BaNb2Au2 (space group Fddd) was studied in ML-r2SCAN, where its transverse contraction ratio equals 0.364.